compound; space group; case; functional; remark; result
Fd-3m LaRh2(111)/Ama2 Sr2GeSe4(010), lattice match 2; -; -; ML-r2SCAN+rVV10 with HSE06 band edges; this method failed a lab check; electron Schottky barrier 0.46 eV
monoclinic ZnV2O6; No. 12; substitutional Si on the vanadium site; ML-r2SCAN with HSE06 band edges; further charges may be stable; acceptor level (0/−1) above Ev 1.37 eV
Ag3Ga; P-6m2; -; ML-DFT-r2SCAN; -; room-temperature resistivity 6.8 uOhm cm
cubic LiTi5O4; No. 221; (110) slab; ML-r2SCAN+rVV10; -; surface formation energy 1.96 J m⁻²
amorphous Sn21Si6S73; -; -; ML-r2SCAN+D3; a learned potential made the glass; formation energy per atom -0.28 eV/atom
orthorhombic ZnAl2GeAs4; No. 36; As vacancy; ML-DFT-HSE06; further charges may be stable; acceptor level (0/−1) above Ev 0.73 eV
monoclinic Ir5In4Al; No. 12; (010) slab; ML-r2SCAN+rVV10; -; surface formation energy 1.68 J m⁻²
junction between PbZr0.75Ti0.25O3 and BiLuO3, pseudomorphic on LaScO3(001); -; -; an ML model of a dielectric-dependent hybrid + spin-orbit coupling; this method failed a lab check; valence band discontinuity ΔEv (positive if higher in PbZr0.75Ti0.25O3) -0.24 eV
Sc4Cu2BiSbO12; P-1; -; ML-DFT-r2SCAN; -; r2SCAN-calculated ε_inf 5.19
Pm-3m ScF3(110)/Fd-3m MgAl2O4(100) interface; -; -; ML-r2SCAN+rVV10 with HSE06 band edges; -; valence band discontinuity ΔEv (positive if higher in ScF3) -2.27 eV
trigonal Ba2In; No. 164; -; ML-DFT-r2SCAN; -; plasma frequency ωp 2.43 eV
Cmcm LaRh(010)/Fm-3m PbSe(100); -; -; ML-r2SCAN+rVV10; this method failed a lab check; work of separation 1.33 J m⁻²